Estimates from a network trained on simulations for real and hypothetical materials (not first-principles results):

We ran ML-r²SCAN+rVV10 on glassy Ta–Ti–Si–O (23 at.% Ta, 4.1 at.% Ti, 2.4 at.% Si and 70.5 at.% O) (remark: a learned potential made the glass) and found that its Young's modulus is 91 GPa.
We ran ML-r²SCAN+rVV10 on glassy Si–Ca–O–N (30.4 at.% Si, 11.8 at.% Ca, 27.7 at.% O and 30 at.% N) (remark: a learned potential made the glass) and found that its Young's modulus is 126 GPa.
When amorphous Ir72Al15P13 oxide is calculated with ML-r²SCAN+rVV10 (remark: a learned potential made the glass), the Young's modulus is 84 GPa.
When glassy B–Si–O–N (20.2 at.% B, 17.2 at.% Si, 58.9 at.% O and 3.8 at.% N) is calculated with ML-r²SCAN+rVV10 (remark: a learned potential made the glass), the Young's modulus is 42.8 GPa.
When glassy GeSbTeSe (atomic ratio Ge:Sb:Te:Se = 41:13:26:20) is calculated with ML-r²SCAN+rVV10 (remark: a learned potential made the glass), the Young's modulus is 29.6 GPa.
We ran ML-r²SCAN+rVV10 on glassy B–La–O (30 at.% B, 10 at.% La and 60 at.% O) (remark: a learned potential made the glass) and found that its Young's modulus is 62 GPa.
We ran ML-r²SCAN+rVV10 on glassy Si–Al–B–O–N (29.5 at.% Si, 7.5 at.% Al, 2.4 at.% B, 34.6 at.% O and 26.1 at.% N) (remark: a learned potential made the glass) and found that its Young's modulus is 149 GPa.
We ran ML-r²SCAN+rVV10 on amorphous La69Y18Zr7Hf6 oxide (remark: a learned potential made the glass) and found that its Young's modulus is 88 GPa.
We ran ML-r²SCAN+rVV10 on glassy Zn–Ge–Si–Sn–O (21 at.% Zn, 8.9 at.% Ge, 7.3 at.% Si, 3.2 at.% Sn and 59.7 at.% O) (remark: a learned potential made the glass) and found that its Young's modulus is 84 GPa.
When glassy Hf–Si–Ti–O (21 at.% Hf, 10.7 at.% Si, 1.7 at.% Ti and 66.7 at.% O) is calculated with ML-r²SCAN+rVV10 (remark: a learned potential made the glass), the Young's modulus is 111 GPa.
We ran ML-r²SCAN+rVV10 on glassy Al–Sr–Y–O (29 at.% Al, 7.5 at.% Sr, 5 at.% Y and 58.5 at.% O) (remark: a learned potential made the glass) and found that its Young's modulus is 106 GPa.
We ran ML-r²SCAN+rVV10 on glassy In–Si–Mg–Ge–O (22 at.% In, 7.9 at.% Si, 7.1 at.% Mg, 2.4 at.% Ge and 60.6 at.% O) (remark: a learned potential made the glass) and found that its Young's modulus is 101 GPa.
When glassy In–Sn–Hf–Al–O (16.8 at.% In, 11 at.% Sn, 5.9 at.% Hf, 2.9 at.% Al and 63.4 at.% O) is calculated with ML-r²SCAN+rVV10 (remark: a learned potential made the glass), the Young's modulus is 122 GPa.
We ran ML-r²SCAN on amorphous Cu51B31Ti13Hf5 (remark: a learned potential made the glass; the modulus is about 15% above a fully relaxed glass's) and found that its Young's modulus is 146 GPa.
When glassy CuCN (atomic ratio Cu:C:N = 8:51:41, ρ = 2.076 g/cm³) is calculated with ML-r²SCAN+rVV10 (remark: a learned potential made the glass), the Young's modulus is 125 GPa.
When glassy GaSiSe (atomic ratio Ga:Si:Se = 32:18:50) is calculated with ML-r²SCAN+rVV10 (remark: a learned potential made the glass), the Young's modulus is 42.2 GPa.
When amorphous Mo60Ca21La19 oxide is calculated with ML-r²SCAN+rVV10 (remark: a learned potential made the glass), the Young's modulus is 51.3 GPa.
When amorphous Si54Ta33Al13 oxide is calculated with ML-r²SCAN+rVV10 (remark: a learned potential made the glass), the Young's modulus is 70 GPa.
When glassy Ga–Zn–Zr–O (36.11 at.% Ga, 3.65 at.% Zn, 0.81 at.% Zr and 59.43 at.% O) is calculated with ML-r²SCAN+rVV10 (remark: a learned potential made the glass), the Young's modulus is 114 GPa.
We ran ML-r²SCAN on a-FeZrB (atomic ratio Fe:Zr:B = 62:27:11) (remark: a learned potential made the glass; the modulus is about 15% above a fully relaxed glass's) and found that its Young's modulus is 115 GPa.
We ran ML-r²SCAN on a-MoIrAlSi (atomic ratio Mo:Ir:Al:Si = 56:14:13:17) (remark: a learned potential made the glass; the modulus is about 15% above a fully relaxed glass's) and found that its Young's modulus is 189 GPa.
We ran ML-r²SCAN+rVV10 on amorphous Si46Mo30B24 oxide (remark: a learned potential made the glass) and found that its Young's modulus is 43.9 GPa.
When amorphous Ge18W56Ba26 is calculated with ML-r²SCAN+rVV10 (remark: a learned potential made the glass), the Young's modulus is 51.4 GPa.
When glassy Al–La–Te–O (18.7 at.% Al, 10.7 at.% La, 8.8 at.% Te and 61.8 at.% O) is calculated with ML-r²SCAN+rVV10 (remark: a learned potential made the glass), the Young's modulus is 81 GPa.